ML estimates for possibly hypothetical materials.

| formula | symmetry | method | predicted energy gap [eV] |
|---|---|---|---|
| Hg2CdTe2Se | Cmc21 | ML-r2SCANh | 0.48 |